Rough figures, taken from calculations and perturbed at random

approximate HSE06 predicts that a F_O substitution beside Cl replacing an O atom in baddeleyite (ZrO2) has a +4/+2 level, VBM-referenced of 0.74 eV.

approximate HSE06 gives a complex of Cl at an O site and Zn at a Cu site in cuprite (Cu2O) (remark: the host may rearrange around Cl_O–Zn_Cu(-1); the host may rearrange around Cl_O–Zn_Cu(-2)) a E(-1/-2) − E_VBM of 1.65 eV.